Q: What does ML-hybrid DFT (HSE06) give for AgC₆In₃S₁₁Zr₁₆ in P6̄m2, hexagonal?
A: The predicted E_gap is 0.00 eV.

Q: What does ML-optB86b-vdW give for InSc₄Se₆ in Cmcm, orthorhombic?
A: The E_form is -1.57 eV/atom.

Q: What does ML-DFT (r2SCAN) give for La2Mn2C3 in C2/m?
A: The bulk elastic modulus is 108 GPa.

Task: estimate the ML-r2SCAN+rVV10 result for H₇O₉Si₅ in P1̄, triclinic.
Answer: effective mass of a hole (m*h) 6.3 m₀

Q: What does ML-r2SCAN+rVV10 with HSE06 band edges give for Fd-3m MgAl2O4(111) on Fm-3m K2O(111), fit 2?
A: The valence band offset of MgAl₂O₄ with respect to K₂O is -1.18 eV.

Q: What does ML-DFT (r2SCAN) give for the (112) face of La₃Zn₂₂ in I4₁/amd, tetragonal?
A: The surface energy is 1.22 J/m2.

Q: What does ML-hybrid DFT (HSE06) give for CaMo₂O₇ in P2₁, monoclinic?
A: The ε_inf is 2.65.

Q: What does ML-r2SCAN+rVV10 with HSE06 band edges give for bcc K(110) on top of tetragonal HgCdTe₂(100) [zincblende (110)] (remark: this method failed a lab check)?
A: The n-type Schottky barrier height is -0.46 eV.

Task: estimate the ML-DFT (r2SCAN) result for the (101) surface of TaSi in Immm.
Answer: surface energy 2.16 J/m2

Q: What does ML-DFT (r2SCAN) give for Ga₂₃InRu₈ in C2/m, monoclinic?
A: The E_form is -0.31 eV/atom.

Task: estimate the ML-r2SCAN+rVV10 result for CaCl₃Na in R3̄, rhombohedral.
Answer: effective mass of a hole (m*h) 4.7 m₀

Q: What does ML-r2SCAN+rVV10 give for a-Sb₂₆Te₈Se₆₆ (at.%) (remark: a learned potential made the glass)?
A: The mass density is 5.09 g cm⁻³.